a-TeO2-Al2O3-ZrO2 (molar ratio 68.2:13.6:18.2) by ML-r²SCAN+rVV10 (remark: a learned potential made the glass) => gravimetric density 4.97 g cm⁻³
amorphous Zn52W27Ge13In8 oxide by ML-r²SCAN+rVV10 (remark: a learned potential made the glass) => gravimetric density 5.90 g cm⁻³
a-SiO2-SrO-PbO (molar ratio 85:8:7) by ML-r²SCAN+rVV10 (remark: a learned potential made the glass) => gravimetric density 2.84 g cm⁻³
amorphous Sc84Bi16 oxide by ML-r²SCAN+rVV10 (remark: a learned potential made the glass) => gravimetric density 4.98 g cm⁻³
a-HfO2-ZrO2-SiO2 (42 mol% ZrO2 and 14 mol% SiO2, balance HfO2) by ML-r²SCAN+rVV10 (remark: a learned potential made the glass) => gravimetric density 6.81 g cm⁻³
a-Si0.85La0.15O0.72N0.81 by ML-r²SCAN+rVV10 (remark: a learned potential made the glass) => gravimetric density 3.49 g cm⁻³
a-B2O3-TiO2 (molar ratio 37:63) by ML-r²SCAN+rVV10 (remark: a learned potential made the glass) => gravimetric density 2.91 g cm⁻³
a-SiO2-Ta2O5-ZrO2-In2O3 (molar ratio 53.8:17.5:21.2:7.5) by ML-r²SCAN+rVV10 (remark: a learned potential made the glass) => gravimetric density 4.84 g cm⁻³
amorphous Hf34In22S28Nb16 by ML-r²SCAN+rVV10 (remark: a learned potential made the glass) => gravimetric density 9.36 g cm⁻³
a-Zr63Mo26Si11 by ML-r²SCAN (remark: a learned potential made the glass) => gravimetric density 7.06 g cm⁻³
a-Te70Si18Sb8Ge4 by ML-r²SCAN+rVV10 (remark: a learned potential made the glass) => gravimetric density 4.97 g cm⁻³
a-Ge74Se17S9 by ML-r²SCAN+rVV10 (remark: a learned potential made the glass) => gravimetric density 4.84 g cm⁻³